These notes report only estimates from a machine-learned model of what the named methods would give, not calculations or measurements. Some random noise has been added.

In the case of a pair made of a fluorine dopant on a nitrogen site and platinum at an interstitial site in h-BN, the binding energy (positive if they attract) (between neutral defects) from ML-HSE06 is 5.88 eV.
For reference, the ML-HSE06 association energy for neutral pair from neutral constituents (positive if bound) for the Fe-Mn pair (Fe_i–Mn_i) in zincblende gallium arsenide is 1.6 eV.
In the ML-r2SCAN description of the Ni_i defect at the interface that Si(110) forms with Cr3Si (remark: an idealized interface), the segregation energy (dopant energy at the best interface site minus that inside the semiconductor) is -1.98 eV.
Estimated binding energy (positive if they attract) (between neutral defects) for a Pt interstitial adjacent to an In dopant on a Ge site in zinc blende SiGe (F-43m, ordered alloy phase) (ML-HSE06): 1.6 eV.
Our ML-HSE06 estimate of the pairing energy (neutral pair from neutral constituents, isolated defects minus complex) for a substitutional As impurity at the O site next to interstitial Pd (As_O–Pd_i) in A-La2O3 is 3.4 eV.
System: Bi on the Si sublattice at an interface site in the LaGe/Si(110) stack (remark: an idealized interface); functional: ML-r2SCAN; interface segregation energy (lowest-energy interface site minus semiconductor bulk site): -1.7 eV.
Using ML-HSE06, we find that the binding energy (positive if they attract) (between neutral defects) for interstitial H next to interstitial Zn in diamond-cubic Ge (Fd-3m) is 1.3 eV.
The table lists the ML-r2SCAN work of separation (relaxed, with the impurity staying on whichever surface gives the lower energy) for the Ba(110)/Zr-terminated aluminium diboride-structured ZrB2(0001) boundary decorated with 13.5 atoms of P per square nanometre (remark: not checked against measurements) as 2.05 J/m2.
For the stepwise interstitial binding energy for the complex formed when interstitial W joins a single SV defect in diamond cubic Si (remark: all defects neutral), the ML-HSE06 value is 2.69 eV.
ML-r²SCAN+rVV10 predicts the relaxed film-substrate work of separation for Sb(0001) bonded to Mo-terminated cubic perovskite-structured SrMoO3(001) with P at an areal density of 13.5 nm^-2 in between (remark: this method has passed no lab check, and failed one on pairs that react) to be 0.6 J/m2.
